Rough figures, taken from calculations and perturbed at random

Cd1 Te1, Ag-on-Cd substitution neighboring a Cl-on-Te substitution (Ag_{Cd}–Cl_{Te}) by approximate HSE06 -> complex binding energy ((Ag_{Cd}-Cl_{Te})[0] formed from Ag_{Cd}[-] + Cl_{Te}[+], positive if bound) 0.5 eV